Machine-learning estimates, not calculations

monoclinic ZrO2, F on O's site next to interstitial O by ML-estimated HSE06 (remark: shallow levels aren't counted) -> transition level above valence band (+1/-1) 1.95 eV
zinc-blende InP [F-43m], single F atom replacing P in the first coordination shell of the H_i defect by ML-estimated HSE06 -> energy lowering upon pairing, F_P(+2) + H_i(+1) → F_P–H_i(+3) 0.13 eV
monoclinic hafnium oxide [P2_1/c, monoclinic], C at the O position complexed with vanadium in an interstitial position by surrogate HSE06 -> binding energy (positive if they attract) (Fermi level at mid-gap) 2.45 eV
SiC, Ta_Si + V_Si complex carrying total charge +1, 4H by ML-r2SCAN -> migration barrier 5.64 eV
β-Si3N4 [P63/m], Fe on Si's site next to interstitial vanadium (V, which isn't a vacancy) by estimated HSE06 -> binding energy (positive if they attract) (Fe_Si(-1) + vanadium_i(0) → Fe_Si–vanadium_i(-1)) 2.17 eV
β-Ga2O3, As_O-Ga_i complex by estimated HSE06 -> binding energy with pair and constituents neutral 2.7 eV
Hf0.5Zr0.5O2 in hafnia's polar orthorhombic form, with Hf and Zr in alternate (001) planes, Al_Hf substitutional defect as a nearest neighbour of one P atom in place of a host O atom by ML-HSE06 -> binding energy (positive if they attract) (Al_Hf(-1) + P_O(-1) → Al_Hf–P_O(-2)) 0.4 eV
ZB GaAs, F at an interstitial site paired with the La-on-Ga substitution at nearest-neighbour distance by ML-estimated HSE06 -> binding energy (positive if they attract) (Fermi level at the valence band's top) 0.39 eV
α-Al2O3 [R-3c], rhenium replacing an aluminum atom beside iron in place of one aluminum atom by estimated HSE06 -> binding energy (positive if they attract) (Fe_Al(-1) + Re_Al(-1) → Fe_Al–Re_Al(-2)) 0.32 eV
zinc-blende ZnSe, +1 state of diffusing Sn interstitials by ML-predicted HSE06 -> diffusion barrier 0.81 eV
sphalerite-type CdTe, cobalt atom at an interstitial site beside an I_Te substitution by estimated HSE06 -> binding energy (Fermi level at the valence band's top) -0.5 eV
diamond cubic Si [Fd-3m], substitutional Ag on the Si site paired with an interstitial Co atom at nearest-neighbour distance by ML-predicted HSE06 -> binding energy (attraction positive) for Ag_Si(-1) + Co_i(0) → Ag_Si–Co_i(-1) 1.39 eV